# Predictions of a model fitted to DFT for possibly hypothetical materials

[ML-r2SCAN+rVV10] CeCl6Na2 in P42/mnm: hole mass = 4.6 m_e
[ML-HSE06] double perovskite Ca3O6W: electronic permittivity = 3.82
[ML-HSE06] Li3TaO4 in Pmn21, I on O's site (remark: further charges may be stable): transition level above valence band (+1/0) = 4.96 eV
[ML-r2SCAN+rVV10] 2L-LuOI (remark: this method failed a lab check): work of separation = 0.265 J/m²
[ML-r2SCAN] amorphous Y51Zr30H12O7 at 2.481 g/cm³ (remark: a learned potential made the glass): static dielectric constant = 16.6
[ML-r2SCAN with HSE06 band edges] interface between Pd3P and SiGe (110) (remark: this method failed a lab check): electron barrier = 0.74 eV
[ML-r2SCAN] ScC7N8 in Cm, neutral C vacancy, C-rich: defect formation energy = -0.12 eV
[ML-r2SCAN+rVV10 with HSE06 band edges] Cu (111)/Zr-terminated CaZrO3 (010): electron barrier = 2.31 eV
[ML-r2SCAN with HSE06's shift] melt-quenched amorphous La19Se49S32 (remark: a learned potential made the glass; this method failed a lab check): predicted Tauc gap = 1.82 eV
[ML-r2SCAN+rVV10 with HSE06 band edges] Cr3C (001) (Pnma) contact on TiNiSn (110) (F-43m) (remark: this method failed a lab check): electron barrier = 0.05 eV
[ML-r2SCAN+rVV10] melt-quenched amorphous Sn36Sb15Te13Se36 (remark: a learned potential made the glass): Young's modulus = 25.5 GPa
[ML-r2SCAN, without spin-orbit coupling, over all directions] CuMg5S6 in C2/m: mean electron mass = 4.4 m_e